Estimated by a model fitted to DFT

We ran surrogate HSE06 on the Na_Zn-Sc_Zn complex in wurtzite ZnO and found that its charge-conserving binding energy for Na_Zn(-1) + Sc_Zn(+1) → Na_Zn–Sc_Zn(0) is 0.55 eV. When the In_Si substitutional defect in the first coordination shell of the Zn-on-Hf substitution in zircon-type HfSiO4 is calculated with surrogate HSE06, the binding energy at E_F = the conduction band's bottom is -0.45 eV.